* HfO₂-Al₂O₃-ZrO₂ glass (molar ratio 57:21.2:21.8): ML-r²SCAN (remark: a learned potential made the glass) static dielectric constant ε_0 17
* Zr₂GaRh (Cmcm): ML-r²SCAN shear modulus μ 49 GPa